Predictions of a model fitted to DFT

ML-r²SCAN gives Ca3Ni4Mo2Pd4 in P63/mmc a net spin moment of 0.001 μ_B/atom. ML-r2SCAN with HSE06 band edges gives a Sb$_\text{Mn}$ center in Mg$_3$MnTe$_4$ in #115 (remark: further charges may be stable) a (+/0) donor level below the conduction band of 1.64 eV.